Machine-learning estimates, not calculations

Q: What does estimated r²SCAN+rVV10 give for the potassium(110)/lithium niobate-structured lithium tantalate (101̄0) interface (remark: this method failed a lab check: a work of adhesion's change between two substrates)?
A: The work of separation W_sep is 0.81 J/m^2.

Q: What does estimated r²SCAN+rVV10 give for tetrairon nitride (111) (Pm3̄m) on osmium(0001) (P6₃/mmc)?
A: The work of separation W_sep is 5.98 J/m^2.

Q: What does estimated r²SCAN+rVV10 give for tantalum nitride (101̄1) (P6̄m2) on tin telluride (111) (Fm3̄m) (remark: this method failed a lab check: work of separation)?
A: The work of separation W_sep is 2.5 J/m^2.

Task: estimate the estimated r²SCAN+rVV10 result for NdPt₂(111) (Fd3̄m) on TiIr₃(111) (Pm3̄m).
Answer: work of separation W_sep 4.05 J/m^2